Machine-learning estimates for known or invented materials:

We ran ML-r²SCAN+rVV10 on BaTh5Al3 (space group Pm) and found that its Young's modulus E is 68 GPa.
When Sc2CuAuC (space group P4/mmm) is calculated with ML-r²SCAN, the interband contribution to ε_2 at 5 eV is 7.2.
We ran ML-r²SCAN+rVV10 on CdSiTe₃ (space group P2₁/m) and found that its vibrational contribution to the free energy at 600 K is -222 meV/atom.
We ran ML-r²SCAN on Ni₇CuS₁₆ (space group R3̄) and found that its Poisson ratio is 0.24.
We ran ML-r²SCAN on the (101) Co₂YSi₂ surface (space group I4/mmm) and found that its directionally averaged tensile surface stress is 0.5 N/m.
We ran ML-r²SCAN on Ta3GaN (space group Cmcm) and found that its hydrostatic bulk modulus is 246 GPa.
When AgHo₂LiSe₂S₂ (space group P3m1) is calculated with ML-r²SCAN+rVV10 (remark: 4f levels left out), the estimated band gap volume deformation potential is 2.4 eV.
We ran ML-r²SCAN on Al₄Pt₄Ba₃ (space group Cmcm) and found that its Fermi velocity v_F (rms) is 3.5 ×10⁵ m/s.
When Cu9Au2Ge (space group P4/mmm) is calculated with ML-r²SCAN, the single-crystal elastic constant C33 is 184 GPa.
We ran ML-r²SCAN+U shifted to the HSE06 gap on BiMnF6 (space group C2/m) and found that its n (E ∥ c, λ = 589 nm) is 1.7.
When Ga₆Ba₄Sr (space group P6̄m2) is calculated with ML-r²SCAN, the characteristic Debye temperature Θ is 187 K.
When Mn₃Hf₃SiSbTe₈ (space group Ima2) is calculated with ML-r²SCAN+rVV10, the abs. cross section per particle volume (small sphere in water, 400–700 nm) is 11 μm²/μm³.
We ran ML-r²SCAN on Ga4Cu10Sn3Pd5Pt2 (space group I4/mmm) and found that its VLT (10 nm film) is 33 %.
We ran ML-r²SCAN on CaTiTlInO6 (space group R3) (at 300 K) and found that its volumetric heat capacity at constant volume is 2.6 MJ/(m³ K).
We ran ML-HSE on Ag₁₂TaP₃O₁₆ (space group C2/c) and found that its R (below E_g) is 0.12.
When the NiB/InGaAs₂ (001) interface is calculated with ML-r²SCAN with HSE06 band edges (remark: this method failed a lab check), the Φ_Bp is 0.5 eV.